Estimated by a model fitted to DFT

[ML-r2SCAN] TiN, Cd_Ti with a neighbouring V_Ti, rock-salt: migration barrier = 3.54 eV
[surrogate HSE06] GaP, 0 state of mobile interstitial Hf, zinc-blende: activation energy for migration = 1.79 eV
[surrogate r2SCAN] anatase TiO2, Bi atom at an interstitial site [+1]: migration barrier = 1.09 eV
[estimated r2SCAN] SiC in P63mc, Zr migration by the interstitial mechanism, 4H, charge +1: migration barrier = 2.31 eV
[ML-r2SCAN] C in Fd-3m, Sb migration by the interstitial mechanism, diamond-cubic, charge +3: activation energy for migration = 6 eV
[ML-r2SCAN] HfZrO4, mobile interstitial Fe carrying total charge +2, ordered ferroelectric: migration barrier = 2.27 eV
[surrogate r2SCAN] ZnTe in F-43m, As_Te with a neighbouring V_Te in the +1 charge state, zinc-blende: migration barrier = 1.52 eV
[ML-estimated r2SCAN] ZrO2 in P21/c, interstitial Sc in the +3 charge state, monoclinic: migration energy = 2.06 eV
[ML-HSE06] Si3N4 in P63/m, Ta_int, q = +1, β-phase: migration barrier = 0.61 eV
[ML-predicted r2SCAN] In2O3 in Ia-3, vacancy-mediated Cl diffusion, bixbyite, on O's site, paired with a vacancy of O, charge +1: migration barrier = 2.49 eV
[ML-r2SCAN] SnO2, interstitial Ge in charge state +2, rutile: migration enthalpy = 0.97 eV
[ML-estimated HSE06] Cu2O in Pn-3m, Ar interstitial in the 0 charge state, cuprite: migration enthalpy = 0.36 eV
[estimated HSE06] fluorite CaF2, Ge substituting Ca and migrating via a Ca vacancy with charge -2: migration barrier = 1.8 eV
[ML-estimated HSE06] BN, interstitial Ca [+2], zinc-blende: migration barrier = 2.06 eV
[ML-HSE06] β-Ga2O3, W_Ga bound to a nearest-neighbour Ga vacancy in the 0 charge state: hopping barrier for long-range diffusion = 2.86 eV
[ML-predicted r2SCAN] bixbyite Sc2O3, mobile interstitial W carrying total charge +6: migration barrier = 2.5 eV
[ML-HSE06] Al2O3, Li(Al) diffusing via V(Al) carrying total charge -5, θ-phase: rate-limiting migration barrier = 2.22 eV
[ML-estimated HSE06] AlN in P63mc, +3 state of Fe interstitial, wurtzite: migration barrier = 2.13 eV
[surrogate HSE06] Si, substitutional Sc on the Si sublattice diffusing with a Si vacancy, q = -2, diamond-cubic: migration enthalpy = 2.1 eV
[ML-predicted HSE06] WS2 in P63/mmc, Sb atom at an interstitial site carrying total charge +1, bulk 2H: diffusion barrier = 0.99 eV
[estimated r2SCAN] YF3 in Pnma, Pt atom at an interstitial site with charge +2, orthorhombic: migration barrier = 1.93 eV
[surrogate r2SCAN] ZnSe, interstitial Nb atom with charge +1, zinc-blende: migration barrier = 1.12 eV
[ML-r2SCAN] Ge in Fd-3m, Pd migration by the interstitial mechanism, diamond-cubic, charge +2: migration barrier = 0.47 eV
[ML-predicted r2SCAN] MgO in Fm-3m, B migration by the interstitial mechanism, rock-salt, charge +1: kinetic barrier to long-range diffusion = 2.01 eV